Approximate values from a learned model for materials that may not exist (not first-principles results):

Crystal & Space group & Case & Method & Remark & Result \\
\hline
β-In0.25Ga1.75O3/β-Al0.5In0.5GaO3 heterostructure on β-In0.25Ga1.75O3(−201) & - & - & an ML model of a dielectric-dependent hybrid + SOC & this method failed a lab check & barrier height for electrons going from β-In0.25Ga1.75O3 to β-Al0.5In0.5GaO3 0.21 eV \\
KBa3SbO6 & R-3c & (01-12) surface, from the bulk band edges & ML-r2SCAN & - & ionisation energy 3.02 eV \\
Ca2HfO4 & Pbam & - & ML-r2SCAN & - & lattice contribution to the thermal conductivity at 300 K (directional average, single isotope per element, r2SCAN + BTE) 9.1 W/m·K \\
glassy Ge–Si–Te–S (41 at.% Ge, 25 at.% Si, 23 at.% Te and 11 at.% S) & - & - & ML-r2SCAN+D3 & a learned potential made the glass & formation energy per atom (ΔEf) 0.00 eV atom⁻¹ \\
glassy Mg–Ga–Se (34 at.% Mg, 30 at.% Ga and 36 at.% Se) & - & - & ML-r2SCAN+rVV10 & a learned potential made the glass & Young's modulus E 54 GPa \\
Be2Al3Pd8 & P4mm & - & ML-r2SCAN & - & heat of formation -0.71 eV atom⁻¹ \\
LaSiGa11 & C2/m & - & ML-r2SCAN & - & free-carrier plasma frequency 6.21 eV \\
glassy SiZrBaAlOx (Si:Zr:Ba:Al = 42:26:21:11) & - & - & ML-r2SCAN+rVV10 & a learned potential made the glass & density 3.93 g/cc \\
amorphous SiO2/HfO2 gate stack with 75% Al–25% Ge oxide dipole layer & - & - & ML-r2SCAN & a learned potential made the glass; this method failed a lab check; the HfO2 is largely crystalline & Vth shift 0.176 V \\
Ru4RhPt4 & I4/mmm & - & ML-r2SCAN & - & predicted band gap 0.00 eV \\
melt-quenched amorphous Ti–Nb (74 at.% Ti and 26 at.% Nb) & - & - & ML-r2SCAN+rVV10 & a learned potential made the glass & Young's modulus E 88 GPa \\
glassy tin tellurium oxide (Te/(Sn+Te) = 0.41) & - & - & ML-r2SCAN+rVV10 & a learned potential made the glass & formation energy per atom (E_form) -1.51 eV atom⁻¹ \\
BiVO3 & P21/c & (010) surface & ML-r2SCAN & - & ionisation energy 4.02 eV \\
interface between ScNi2 and Ge(111) & - & - & ML-r2SCAN with HSE06 band edges & this method failed a lab check & Schottky barrier to the conduction band 0.39 eV \\
Cu3Au(111) on ZnTiO3(10−14) (ilmenite structure) & - & - & ML-r2SCAN+rVV10 with HSE06 band edges & - & Schottky barrier to the conduction band 1.46 eV \\
Mg2As3PdF15 & Pca21 & - & ML-r2SCAN & - & mh* 15.6 m0 \\
interface between TiNi and O-terminated diamond(100) & - & - & ML-r2SCAN with HSE06 band edges & this method failed a lab check & Schottky barrier to the conduction band 2.90 eV \\
V(110) contact to SnO monolayer & - & - & ML-r2SCAN+rVV10 & - & ideal work of separation (unrelaxed) 1.79 J m⁻² \\
SrTiOsO6 & P-1 & - & ML-r2SCAN & - & predicted band gap 0.41 eV \\
MgTl3Ga3Sb2Ru3Se16 & Cm & - & ML-r2SCAN+rVV10 & - & mh* 1.62 m0 \\
W2MoN5 & Cmcm & neutral point defect V_W, W-rich & ML-r2SCAN & - & formation energy 4.23 eV \\
YCr2Se4 & I4/m & - & ML-r2SCAN & without LO-TO splitting & highest phonon wavenumber at q = 0 (without LO–TO splitting) 261 1/cm \\
AlLa on top of a-SiO2 & - & - & ML-r2SCAN & a learned potential made the glass; this method failed a lab check & WF_eff 3.09 eV \\
Pd6Au5Te & Immm & neutral point defect V_Au, Au-rich & ML-r2SCAN & - & formation energy 0.76 eV \\
glassy Ga–Si–B (60 at.% Ga, 15 at.% Si and 25 at.% B) & - & - & ML-r2SCAN & a learned potential made the glass & formation energy per atom (E_form) 0.21 eV atom⁻¹ \\
InAs0.1875P0.8125/GaSb heterostructure on InP(001) & - & - & ML-HSE06 + SOC & this method failed a lab check & barrier height for holes going from InAs0.1875P0.8125 to GaSb -1.14 eV \\
LaSeF(0001) [P63/mmc] covered by NbSi2(10-11) [P6222] & - & - & ML-r2SCAN+rVV10 with HSE06 band edges & this method failed a lab check & Schottky barrier to the conduction band 0.25 eV \\
TiBe2Ni2Sn7 & Cmmm & - & ML-r2SCAN & - & shear modulus 37.0 GPa \\
U2Rh3Si5 & Ibam & (112) surface & ML-r2SCAN & - & specific surface energy 1.67 J m⁻² \\
RbY(SeO3)Cl2 & P-1 & (010) surface, from the bulk band edges & ML-HSE06 & - & ionisation energy 7.81 eV \\
FrU(PO4)2 & P-3m1 & - & ML-r2SCAN+U, with HSE06's ε∞ & - & low-frequency dielectric constant 8.1 \\
Ba2CaAl2As4 & C2/m & point defect Mo_As & ML-r2SCAN+rVV10 with HSE06 band edges & further charges may be stable & (0/-1) thermodynamic transition level above the valence band edge 0.53 eV \\